NaScS2 (I-42d), S on Sc's site | ML-DFT-HSE06 (remark: further charges may be stable) | (0/-1) CTL above the VBM 1.76 eV
monoclinic ZnSiPN (C2/c), P-on-Si antisite defect (P_{Si}) | ML-r2SCAN with HSE06 band edges (remark: further charges may be stable) | (0/-1) CTL above the VBM 2.19 eV
trigonal SnOS (P-3), N-for-O substitution (N_{O}) | ML-DFT-HSE06 (remark: further charges may be stable) | (0/-1) CTL above the VBM 1.39 eV
tetragonal ZnGa2SiAs4 (I-42m), Fe-for-Zn substitution (Fe_{Zn}) | ML-r2SCAN with HSE06 band edges (remark: further charges may be stable) | (0/-1) CTL above the VBM 1.23 eV
monoclinic magnesium molybdate (C2/m), Nb-for-Mo substitution (Nb_{Mo}) | ML-r2SCAN with HSE06 band edges (remark: further charges may be stable) | (0/-1) CTL above the VBM 1.72 eV
Zn2SnO4 (P4122), Al on Sn's site | ML-r2SCAN with HSE06 band edges (remark: further charges may be stable) | (0/-1) CTL above the VBM 1.06 eV
monoclinic ScGa7N8 (Cm), N-on-Ga antisite defect (N_{Ga}) | ML-r2SCAN with HSE06 band edges (remark: further charges may be stable) | (0/-1) CTL above the VBM 2.40 eV
Sc3AlTe6 (Cmc21), Te on Al's site | ML-DFT-HSE06 (remark: further charges may be stable) | (0/-1) CTL above the VBM 0.52 eV
Sc2S3 (Fddd), As on S's site | ML-r2SCAN with HSE06 band edges (remark: further charges may be stable) | (0/-1) CTL above the VBM 0.86 eV
triclinic La8Cu3O16 (P-1), Cu vacancy (V_{Cu}) | ML-r2SCAN with HSE06 band edges (remark: further charges may be stable) | (0/-1) CTL above the VBM 0.59 eV
orthorhombic Cu2HgGeS4 (Pmn21), Al-for-Ge substitution (Al_{Ge}) | ML-DFT-HSE06 (remark: further charges may be stable) | (0/-1) CTL above the VBM 0.05 eV
Cd3Te2S (Cc), S on Cd's site | ML-r2SCAN with HSE06 band edges (remark: further charges may be stable) | (0/-1) CTL above the VBM 1.12 eV
BaSnO3 (Pm-3m), K on Ba's site | ML-DD-RSH-CAM (remark: further charges may be stable) | (0/-1) CTL above the VBM 1.21 eV
monoclinic stannous monofluorophosphate (P21/c), Ga-for-Sn substitution (Ga_{Sn}) | ML-r2SCAN+rVV10 with HSE06 band edges (remark: further charges may be stable) | (0/-1) CTL above the VBM 2.03 eV
monoclinic Mg2NbN3 (C2/c), Si-for-N substitution (Si_{N}) | ML-r2SCAN with HSE06 band edges (remark: further charges may be stable) | (0/-1) CTL above the VBM 1.48 eV
tetragonal diantimony pentoxide (P41212), Mg-for-Sb substitution (Mg_{Sb}) | ML-DFT-HSE06 (remark: further charges may be stable) | (0/-1) CTL above the VBM 1.33 eV
rhombohedral magnesium carbonate (R-3c), Cl-for-O substitution (Cl_{O}) | ML-r2SCAN with HSE06 band edges (remark: further charges may be stable) | (0/-1) CTL above the VBM 5.42 eV
CaBi2ZrS6 (C2), Nb on Zr's site | ML-r2SCAN with HSE06 band edges (remark: further charges may be stable) | (0/-1) CTL above the VBM 1.63 eV
chalcopyrite MgSnP2, P-on-Sn antisite defect (P_{Sn}) | ML-r2SCAN with HSE06 band edges (remark: further charges may be stable) | (0/-1) CTL above the VBM 1.84 eV
Li2MgBr4 (Cmmm), Te on Br's site | ML-DFT-HSE06 (remark: further charges may be stable) | (0/-1) CTL above the VBM 2.25 eV
C5H12MgN2O9 (P-1), C on H's site | ML-DFT-HSE06 (remark: further charges may be stable) | (0/-1) CTL above the VBM 4.13 eV
monoclinic Ag2BaSc2S5 (Cm), S vacancy (V_{S}) | ML-DFT-HSE06 (remark: further charges may be stable) | (0/-1) CTL above the VBM 1.53 eV
AgAl3As2Se2 (P-4m2), Co on Al's site | ML-DFT-HSE06 (remark: further charges may be stable) | (0/-1) CTL above the VBM 0.29 eV
triclinic AlVO3 (P1), Al vacancy (Vac_{Al}) | ML-r2SCAN with HSE06 band edges (remark: further charges may be stable) | (0/-1) CTL above the VBM 1.14 eV